Estimated by a model fitted to DFT

At the surrogate HSE06 level, the Re(Ga)–Sn(Ga) complex in cubic GaAs (remark: shallow levels aren't counted) shows a charge-state transition level (0/+) referenced to the VBM of 1.02 eV.